Estimated by a model fitted to DFT

At the surrogate r²SCAN+rVV10 level, an YB$_{2}$(10-11) (P6/mmm)/Mo$_{3}$Te$_{4}$(10-11) (R-3) junction shows an ideal work of separation of 1.77 J/m2.

According to surrogate r²SCAN+rVV10, an Yb(111) (Fm-3m)/SrTiO$_{3}$(100) (Pm-3m) junction (remark: this method failed a lab check: work of separation) has an ideal work of separation of 1.98 J/m2.

At the surrogate r²SCAN+rVV10 level, a Pd$_{4}$Se(100) (P-42$_{1}$c)/Si(100) (Fd-3m) junction (remark: this method failed a lab check: work of separation) shows an ideal work of separation of 3.89 J/m2.

At the surrogate r²SCAN+rVV10 level, a Ti$_{3}$AlC(110) (Pm-3m)/Nb$_{3}$Ge(110) (Pm-3n) junction shows an ideal work of separation of 5.29 J/m2.

According to surrogate r²SCAN+rVV10, P-3m1 Ta2C(01-11) on Pnnm InS(101) (remark: this method failed a lab check: work of separation) has an ideal work of separation of 2.33 J/m2.

At the surrogate r²SCAN+rVV10 level, an Y$_{2}$C$_{3}$(100) (I-43d)/HfW$_{2}$(100) (Fd-3m) junction shows an ideal work of separation of 3.53 J/m2.

According to surrogate r²SCAN+rVV10, I41md TaAs(001) on P21/m TaS3(10-2) has an ideal work of separation of 2.89 J/m2.

According to surrogate r²SCAN+rVV10, a Pb$_{2}$OClF(010) (Cmme)/SrTiO$_{3}$(110) (Pm-3m) junction has an ideal work of separation of 0.68 J/m2.